ML-DFT-r2SCAN gives PdSb2 on an In2AsP(001) substrate an interfacial energy per unit area (γ_int) of 0.81 J/m^2.

ML-DFT-r2SCAN predicts that ZrW2 on an InGaAs2(110) substrate has an interfacial energy per unit area (γ_int) of 0.29 J/m^2.

ML-DFT-r2SCAN gives ScZn12 on Si(111), with segregated Cl an interfacial energy per unit area (γ_int) of 0.44 J/m^2.

ML-DFT-r2SCAN predicts that YB2 on an InAs(001) substrate has an interfacial energy per unit area (γ_int) of 0.22 J/m^2.